# Predictions of a model fitted to DFT (not first-principles results)

Calculations on the Zr–Hf antisite pair in Zr$_4$HfMgN$_6$ [C2/m, monoclinic] (charge: 0) with ML-r2SCAN meta-GGA yield an energy cost of swapping two nearby atoms of -0.28 eV.
Calculations on Ga$_{10}$ZnO$_{16}$ [R3m, rhombohedral] with ML-r2SCAN meta-GGA yield an optical permittivity ε$_{opt}$ of 3.82.
Calculations on CuZn2AlS4 [I-42m] with ML-QSGW yield a predicted band gap E$_g$ of 4.11 eV.
Calculations on a nitrogen atom occupying an oxygen lattice site in AuAgO$_2$ [P2$_1$/c, monoclinic] with ML-r²SCAN with HSE06 band edges (remark: further charges may be stable) yield an E(0/-) - E$_{VBM}$ of 1.36 eV.
Calculations on ordered SrHf$_{0.5}$Zr$_{0.5}$O$_3$ [Fm$\bar{3}$m, cubic] with ML-HSE06 hybrid DFT yield an optical permittivity ε$_{opt}$ of 3.91.
With ML-r²SCAN+rVV10, we obtain for CuSrSbSe$_3$ [P2$_1$/m, monoclinic] (remark: without LO-TO splitting) an ω$_{max}$(Γ) of 189 1/cm.
Calculations on crystalline HfTaN$_2$/HfO$_2$, with 7 interfacial O atoms per nm² with ML-r2SCAN meta-GGA (remark: a learned potential made the glass; this method failed a lab check) yield a WF_eff of 4.39 eV.
With ML-r2SCAN meta-GGA, we obtain for a (100) slab of Bi$_2$Te$_3$O$_{10}$ [C2/c, monoclinic] (from the bulk band edges) a valence band maximum below the vacuum level of 6.87 eV.